Values estimated by a neural network for materials that may not exist:

[ML-HSE06 hybrid DFT] TcSO6F [P21/c], (110) surface, from the bulk band edges: ionization energy = 10.09 eV
[ML-r2SCAN+rVV10] orthorhombic ordered Hg0.5Zn0.5Se(110) slab [Pmn21, no. 31], from the bulk band edges: ionization energy = 5.53 eV
[ML-HSE06 hybrid DFT] monoclinic PdSiS3(710) slab [C2/m, no. 12], from the bulk band edges: ionization energy = 6.68 eV
[ML-HSE06 hybrid DFT] triclinic C15H11IO4(10-1) slab [P-1, no. 2], from the bulk band edges: ionization energy = 5.95 eV